compound; space group; system; functional; remark; result
BiCo₂Te; P-6m2, #187; -; ML-r2SCAN, quasi-harmonic to first order; -; mean linear thermal expansion at 300 K by r2SCAN 15.0 10⁻⁶/K
GeTaSe₄; P2/m, #10; -; ML-optB86b-vdW; -; predicted band gap 0.00 eV
TiZrAs₂; P6₃mc, #186; -; ML-r2SCAN; -; energy of formation -1.21 eV per atom
a-ZrO₂–TeO₂–TiO₂–Nb₂O₅ (71.1 mol% ZrO₂, 18.6 mol% TeO₂, 7.2 mol% TiO₂, 3.1 mol% Nb₂O₅); -; -; ML-r2SCAN+rVV10; a learned potential made the glass; formation energy -3.12 eV/atom
TiPdC2; R-3m; (10-14) surface; an ML model of the study of adsorption in HSE06+D4 (starting from r2SCAN's structures); -; adsorption energy of CO by HSE06+D4 -1.24 eV
GaAsSe₃; Cmc2₁, #36; Zn incorporated on the Ga sublattice; an ML model of the study of a defect (r2SCAN, against HSE06's band edges); further charges may be stable; defect's formation energy in mid-gap, under the growth that favours it 0.05 eV
WIr/AlGaSb₂(001); -; -; ML-r2SCAN; -; interface energy 0.83 J/m²
SrAg2ZnF8; P2/m; -; ML-r2SCAN+U; -; hole mass 8.3 m_e
a-Al₀.₄₉Si₀.₄₄Ta₀.₀₇O₁.₀₉N₀.₄₇; -; -; ML-r2SCAN; a learned potential made the glass; formation energy -2.37 eV/atom
In₀.₆₈₇₅Al₀.₃₁₂₅As₀.₈₇₅P₀.₁₂₅/InₓGa₁₋ₓAs (x = 0.3125), strained to InP (110); -; -; ML-HSE06+SOC; this method failed a lab check; electron barrier from the first layer into the second -0.39 eV
(001) MoCu₂Se₄ surface; I-42m, #121; -; ML-r2SCAN; -; surface energy 0.08 J/m²
Si0.28125Ge0.65625Sn0.0625/Si0.9375Ge0.0625 on Ge(001); -; -; ML-HSE06+SOC; this method failed a lab check; electron barrier from the first layer into the second -0.71 eV
ZrNi2Ga on GaSb(001); -; -; ML-r2SCAN; -; interface energy 0.52 J/m²
Zn₇V₃O₁₉MoH₃; P6₃mc, #186; -; ML-HSE06; -; predicted band gap 4.35 eV
K0.5Na0.5NbO3/YGa0.5In0.5O3 on KTaO3(001); -; -; an ML model of a dielectric-dependent hybrid+SOC; this method failed a lab check; hole barrier from the first layer into the second 0.23 eV
Eu3Sn2Sb4; C2/c; -; ML-r2SCAN+rVV10; -; energy of formation -0.79 eV per atom